Calculated results with some random noise added

approximate HSE06 predicts that the N$_{\mathrm{O}}$–Hf$_{\mathrm{Al}}$ center in θ-aluminum oxide (C2/m) has a (1-/2-) level relative to the valence band maximum of 5.77 eV.